Machine-learning estimates for materials that may not exist (not simulated directly):

We ran ML-r2SCAN with HSE06 band edges on HfB2/AlN (0001) (remark: this method failed a lab check) and found that its electron barrier height is 3.4 eV.
When Ag3In/GaN (10-10) is calculated with ML-r2SCAN with HSE06 band edges (remark: this method failed a lab check), the electron barrier height is 1.2 eV.
When RuB2 on O-terminated diamond(001) is calculated with ML-r2SCAN with HSE06 band edges (remark: this method failed a lab check), the electron barrier height is 3.1 eV.
When GdB6/Si (100) is calculated with ML-r2SCAN with HSE06 band edges (remark: this method failed a lab check; 4f levels left out), the electron barrier height is 0.4 eV.
When PtAl2/Ge (111) is calculated with ML-r2SCAN with HSE06 band edges (remark: this method failed a lab check), the electron barrier height is 0.7 eV.
When ZrCu5 on GaSb(001) is calculated with ML-r2SCAN with HSE06 band edges (remark: this method failed a lab check), the electron barrier height is 0.3 eV.
When PdSi/ZnO (000-1) is calculated with ML-r2SCAN with HSE06 band edges (remark: this method failed a lab check), the electron barrier height is 0.2 eV.
We ran ML-r2SCAN with HSE06 band edges on Zr3Ir/AlGaAs2 (110) (remark: this method failed a lab check) and found that its electron barrier height is 0.7 eV.
When ErPt2/c-BN (110) is calculated with ML-r2SCAN with HSE06 band edges (remark: this method failed a lab check; 4f levels left out), the electron barrier height is 2.6 eV.
We ran ML-r2SCAN with HSE06 band edges on Mo3S4/c-BN (001) (remark: this method failed a lab check) and found that its electron barrier height is 3.5 eV.
We ran ML-r2SCAN with HSE06 band edges on LaTe/Si (100), with H segregated at the interface (remark: this method failed a lab check) and found that its electron barrier height is 0.4 eV.
We ran ML-r2SCAN with HSE06 band edges on YIn on c-BN(110) (remark: this method failed a lab check) and found that its electron barrier height is 2.7 eV.
When TaPd2 on Cd2SeTe(110) is calculated with ML-r2SCAN with HSE06 band edges (remark: this method failed a lab check), the electron barrier height is -0.2 eV.
We ran ML-r2SCAN with HSE06 band edges on CoSi2/GaN (10-10) (remark: this method failed a lab check) and found that its electron barrier height is 0.8 eV.
When ScIn3/AlGaAs2 (110) is calculated with ML-r2SCAN with HSE06 band edges (remark: this method failed a lab check), the electron barrier height is 0.8 eV.
When Zr2Ga on AlGaN2(000-1) is calculated with ML-r2SCAN with HSE06 band edges (remark: this method failed a lab check), the electron barrier height is 1.7 eV.